Estimates, from a fitted model

# ML-estimated forbidden gap [eV]; ML-estimated room-temperature thermal conductivity [W/(m K)]; ML-estimated melting point [kelvins]; ML-estimated Debye temperature [K]; ML-estimated static dielectric constant
As0.1P0.9 | 0.39 9.0 861 300 12.7
Cs3 P1 Se4 [Pmn2_1, No. 31] | 2.70 0.56 919 120 7.2
Na0.5Li0.5SmP2S6 | 2.74 0.91 1069 260 11.5
As5 Se8 Tl1 | 1.44 0.74 680 180 34.8
Sn2SO | 1.09 2.11 1099 240 23.5
C2 Ge2 Mo1 O2 | 1.67 7.4 1206 320 15.1
Al2 Se1 Si1 | 1.80 13.1 1376 380 11.9
Ag2 B4 O7 | 3.58 3.61 1047 420 6.6
HgCl0.4Br0.6 | 2.87 0.428 507 110 15.2
SrHf0.4Ti0.6O3 | 3.37 4.94 2535 490 79
Cs0.9In0.8Si0.2Se2 | 2.40 0.433 1010 130 8.7
Ba0.8Ca0.2N2 | 1.38 1.83 1187 290 13.9
BaYb2Ni0.96Co0.04O5 | 2.84 2.96 2092 340 20.0
Al0.89In0.11P | 2.46 17.6 2019 480 10.1
As2 Cs1 O7 Yb1 | 3.62 2.53 1487 300 8.8
Li2KSb0.92Bi0.08 | 1.27 2.12 1060 260 12.6
Bi2Mo0.96W0.04O6 | 2.53 2.01 1192 300 42.7
LiCdBO2.85Se0.15 | 3.82 2.44 1384 400 10.1
K2 S9 Sb2 Y2 | 2.07 1.20 1054 230 14.3
Ag1 Cd2 In1 S4 [F-43m, No. 216] | 1.83 2.17 1343 200 8.8
Eu1 S12 Se3 Sm1 | 1.71 1.14 743 200 9.8
Cs4 Pt1 Se4 Sn1 Te2 | 1.29 0.408 982 130 8.6
CdTe0.88S0.12 | 1.44 1.95 1292 160 10.5
Rb2VAg0.95Cu0.05S4 [Fddd, No. 70] | 1.81 0.84 973 180 8.0
I4 In2 O16 Pb3 | 3.45 0.93 1005 220 22.4
GaCuSe0.6S1.4 | 2.21 3.68 1391 320 9.7
Ag2 S3 Sb1 Se1 Tl1 | 1.46 0.325 792 150 15.3
LiSb3Pb0.5Ba0.5S6 | 1.53 0.59 889 210 52
F6 Li1 Ni1 Rh1 | 3.30 2.86 1091 400 5.7
Br1 Cu7 Ge1 S5 | 1.72 0.93 1194 270 10.5
Co0.8Cu0.2Cr2S4 | 0.79 2.74 1456 380 15.5
B2 I4 O3 Zn2 | 4.56 1.65 787 160 5.5